As7 Si8 Sn1 [P2/m, monoclinic] by ML-r2SCAN meta-GGA → formation energy from the elements -0.06 eV atom⁻¹
BeIn2GeP4 [I-42m] by ML-HSE06 hybrid DFT → formation energy from the elements -0.25 eV atom⁻¹
Bi1 Rb1 S1 Se1 [R3m, rhombohedral] by ML-r2SCAN+rVV10 → formation energy from the elements -0.91 eV atom⁻¹
FeNi8Pt2 [C2/m] by ML-r2SCAN meta-GGA → formation energy from the elements -0.09 eV atom⁻¹
Gd3 O16 V4 Y1 [C222, orthorhombic] by ML-r2SCAN meta-GGA → formation energy from the elements -3.27 eV atom⁻¹
Al1 Au3 Ge2 [Pm, monoclinic] by ML-r2SCAN meta-GGA → formation energy from the elements -0.08 eV atom⁻¹
Hf5 O9 [Fmmm, orthorhombic] by ML-r2SCANh → formation energy from the elements -3.61 eV atom⁻¹
Ag1 F3 Ni1 [R-3, rhombohedral] by ML-r2SCAN+U → formation energy from the elements -1.83 eV atom⁻¹
Sc3TlSbAsO9 [C2221] by ML-r2SCAN+rVV10 → formation energy from the elements -2.62 eV atom⁻¹
Ag1 K3 O8 S2 [P-3m1, trigonal] by ML-r2SCAN meta-GGA → formation energy from the elements -1.78 eV atom⁻¹
Re4 Ti5 Zn1 [P4/mmm, tetragonal] by ML-r2SCAN meta-GGA → formation energy from the elements -0.41 eV atom⁻¹
Al2 Pd1 Rh1 [P4/mmm, tetragonal] by ML-r2SCAN meta-GGA → formation energy from the elements -1.00 eV atom⁻¹
Al1 Ca3 Zn3 [Pmmm, orthorhombic] by ML-r2SCAN meta-GGA → formation energy from the elements -0.26 eV atom⁻¹
Ta9Nb [R-3c] by ML-r2SCAN meta-GGA → formation energy from the elements 0.03 eV atom⁻¹
Sb5 Ti1 Y4 [P21/m, monoclinic] by ML-r2SCAN+rVV10 → formation energy from the elements -1.16 eV atom⁻¹
Rh2 S6 Si1 Zn1 [Imma, orthorhombic] by ML-r2SCAN+rVV10 → formation energy from the elements -0.71 eV atom⁻¹